# Properties predicted by machine learning for real and hypothetical materials (not calculations)

1. amorphous SiHfNbOxNy (Si:Hf:Nb = 39:33:28, O:N = 67:33): ML-r²SCAN with HSE06's shift (remark: a learned potential made the glass; this method failed a lab check) estimated Tauc gap 3.4 eV
2. amorphous Si64B27Al9 oxynitride with 5% N: ML-r²SCAN with HSE06's shift (remark: a learned potential made the glass; this method failed a lab check) estimated Tauc gap 7.0 eV
3. amorphous Co42Nb36Hf22 oxynitride with 20% N: ML-r²SCAN with HSE06's shift (remark: a learned potential made the glass; this method failed a lab check) estimated Tauc gap 3.4 eV
4. amorphous Si0.85Sr0.11Mg0.04O1.85: ML-r²SCAN with HSE06's shift (remark: a learned potential made the glass; this method failed a lab check) estimated Tauc gap 6.9 eV